Estimated by a model fitted to DFT

## orthorhombic dicobalt silicide (001)/cubic LaZn(111)
ML-predicted r²SCAN+rVV10 results
interfacial work of separation: 3.05 J/m2